Neural-network predictions for possibly hypothetical materials (not first-principles results).

When a-Nb0.9Hf0.1O2.45 is calculated with ML-r2SCAN+rVV10 (remark: a learned potential made the glass), the density is 4.53 g/cm³.